Machine-learning estimates, not calculations

{"compound": "zinc-blende GaAs", "space_group": "F-43m", "system": "Se on As's site next to Si on As's site", "method": "ML-estimated HSE06", "binding energy for Se_As(+1) + Si_As(-1) → Se_As–Si_As(0) [eV]": 0.28}